ML-HSE06 on a learned potential's paths predicts that Ca migration by the vacancy mechanism in CaBeO2 (C2) (charge: 2, path: the easiest) has a migration barrier of 1.13 eV.
ML-HSE06 + SOC predicts that the junction between ZnMgSe (81.25% Zn) and Ge, coherently strained to (110)-oriented GaP0.9375Sb0.0625 (remark: this method failed a lab check) has a hole barrier from the first layer into the second of -1.73 eV.